ML-DFT (r2SCAN) predicts that Sc2InZr2 (space group P4/mbm) has a reflectance R(λ_dip) of 49 %.

ML-DFT (r2SCAN) gives SrMgSi2 (space group I4_1/amd, No. 141) a reflectance R(λ_dip) of 40 %.

ML-DFT (r2SCAN) predicts that Zr3Ti3Zn3Cu4Ni19 (space group P-3m1, No. 164) has a reflectance R(λ_dip) of 55 %.

ML-DFT (r2SCAN) predicts that Sb3In (space group Pmmn, No. 59) has a reflectance R(λ_dip) of 69 %.

ML-DFT (r2SCAN) gives Y2ZnN (space group P4/mmm, No. 123) a reflectance R(λ_dip) of 34 %.

ML-DFT (r2SCAN) gives YRh2 (space group P6_3/mmc, No. 194) a reflectance R(λ_dip) of 58 %.

ML-r2SCAN+rVV10 gives RuSn2Se4 (space group Cmcm, No. 63) a reflectance R(λ_dip) of 38 %.

ML-DFT (r2SCAN) predicts that Mg5Tl2In2Ag3Sn3Pd5 (space group Cmcm, No. 63) has a reflectance R(λ_dip) of 54 %.